Within ML-r2SCAN+rVV10, Na(110) (Im-3m) grown on Ti9Se2(100) (Pbam), fit 3 (remark: this method failed a lab check) is found to have a work of separation per unit area of 1.10 J m-2.

orthorhombic Ac4As3Te (space group Cmmm) was studied in ML-DFT (r2SCAN), where its enthalpy of formation equals -1.85 eV per atom.

Sc on Al's site in Ag2Al2TeS3 (space group C2) was studied in ML-hybrid DFT (HSE06) (remark: further charges may be stable), where its ε(+1/0) − E_v equals 0.01 eV.

P-4m2 InGaAs2(100) [zincblende (110)] on Pmn21 Cu2MgSiSe4(010) was studied in ML-r2SCAN+rVV10 with HSE06 band edges, where its valence-band edge of InGaAs2 above that of Cu2MgSiSe4 equals 0.69 eV.

Within ML-r2SCAN+rVV10, orthorhombic Sc4Se2Te (space group Cmcm) is found to have an incompressibility of 82 GPa.

A Zr(Sc) center in orthorhombic calcium scandate (space group Cmcm) was studied in ML-hybrid DFT (HSE06) (remark: further charges may be stable), where its ε(+1/0) − E_v equals 4.36 eV.

SrSnSe2 (space group P21/c) was studied in ML-r2SCAN and r2SCAN+rVV10, where its ε_s equals 18.9.

trigonal Ba7Fe15MoO48Th (space group P3) was studied in ML-hybrid DFT (HSE06), where its estimated bandgap energy equals 2.04 eV.

Al(111) (Fm-3m) grown on CsN3(100) (I4/mcm) was studied in ML-r2SCAN+rVV10 (remark: this method failed a lab check), where its work of separation per unit area equals 0.36 J m-2.

Within ML-r2SCAN+rVV10, orthorhombic CsMnSe3Tb (space group Cmcm) (absolute temperature 300 K) is found to have a lattice thermal conductivity without isotope scattering of 1.56 W/m·K.

orthorhombic Ba2SiTe5 (space group Pnma) was studied in ML-r2SCAN+rVV10, where its elastic shear modulus equals 15.0 GPa.

the hexagonal Cu3Pr21Pt9Sm7(0001) surface (space group P63mc) was studied in ML-DFT (r2SCAN), where its vacuum work function equals 2.79 eV.

tetragonal KLa2Pt2 (space group I4/mmm) was studied in ML-r2SCAN+rVV10, where its elastic shear modulus equals 12.3 GPa.

Ge3N4(10-10) (P31c) on top of BaTiO3(110) (P4mm) was studied in ML-r2SCAN+rVV10 with HSE06 band edges, where its valence-band edge of Ge3N4 above that of BaTiO3 equals 1.73 eV.

Within ML-hybrid DFT (HSE06), Ag2PdSnI6 (space group P-1) is found to have an estimated bandgap energy of 1.18 eV.

Within ML-r2SCAN+rVV10, a-AlYON (36.2 at.% Al, 9.1 at.% Y, 28.5 at.% O and 26.3 at.% N) (remark: a learned potential made the glass) is found to have an E_form of -2.39 eV per atom.

Within ML-r2SCAN+rVV10 with HSE06 band edges, AlNbO4(001) (C2/m) on top of CdZnTe2(112) (P-4m2) [zincblende (110)] is found to have a valence-band edge of AlNbO4 above that of CdZnTe2 of -3.44 eV.

Within ML-DFT (r2SCAN), the tetragonal In6Ir10Mg9Sb10(110) surface (space group P4/mmm) is found to have a vacuum work function of 4.09 eV.

monoclinic Ga2N2ScY2 (space group Pm) was studied in ML-DFT (r2SCAN), where its enthalpy of formation equals -1.34 eV per atom.

Within ML-DFT (r2SCAN), rhombohedral barium selenite (space group R3c) (absolute temperature 300 K) is found to have a lattice thermal conductivity without isotope scattering of 1.36 W/m·K.

Within ML-hybrid DFT (HSE06), the orthorhombic Ge3N2O3(010) surface (space group Cmcm) (from the bulk band edges) is found to have an IP of 8.11 eV.

Within ML-DFT (r2SCAN), Mg3P2 (space group R-3c) (at 300 K) is found to have a lattice thermal conductivity without isotope scattering of 5.6 W/m·K.

a-BSiON (25 at.% B, 14.7 at.% Si, 47.7 at.% O and 12.7 at.% N) was studied in ML-r2SCAN+rVV10 (remark: a learned potential made the glass), where its mass density equals 2.07 g/cm3.

Within ML-TASK, tetragonal GeNiO3 (space group I41/a) is found to have an estimated bandgap energy of 2.46 eV.